RbCsMgCl6 (space group P-31c); ML-r²SCAN+rVV10 shifted to the HSE06 gap; index of refraction at 589 nm for light polarized perpendicular to the c-axis 1.7
RaLiH3 (space group Pm-3m); ML-DFT (r2SCAN); estimated Eg^dir (with SOC) 3.3 eV
Sr2NiWO6 (strontium nickel tungstate) (space group C2/m); ML-r²SCAN+U; normalized volume derivative of the magnetic moment, (V/M)(dM/dV) 0.0
ScV5 (space group I4/mmm); ML-DFT (r2SCAN); Debye temperature 387 K
Ra2AsO2N2H (space group P212121); ML-r²SCAN+D4; atomic volume 17 Å3/atom
Mn3CaSb2Te2 (space group I-42d); ML-DFT (r2SCAN); C12 31 GPa
Ta2HfTe2 (space group I4/mmm); ML-r²SCAN+rVV10; estimated energy gap including spin-orbit interaction 0.0 eV
Zn3Mg2TeS4 (space group I-4m2), substitutional iridium impurity at the magnesium site (IrMg), defect formation energy minimized over growth conditions; ML-r²SCAN with HSE06 band edges (remark: further charges may be stable); charge-state 0 formation energy (EF at the VB maximum) 2.1 eV
LaCPdB2 (space group I-4m2); ML-DFT (r2SCAN); real part of the dielectric function at 633 nm 3
Tl2RbCsTe2 (space group P-3m1); ML-r²SCAN shifted to the HSE06 gap+SOC; threshold energy for direct absorption of 10 per micrometer 1.9 eV
GaSe (gallium(II) selenide) (space group P-6m2), substitutional tellurium impurity at the selenium site (TeSe), defect formation energy minimized over growth conditions; ML-r²SCAN+rVV10 with HSE06 band edges (remark: further charges may be stable); charge-state +1 formation energy (EF at the VB maximum) 0.7 eV
GaAs5 (space group Pmc21); ML-r²SCAN+rVV10; estimated minimum direct band gap 0.8 eV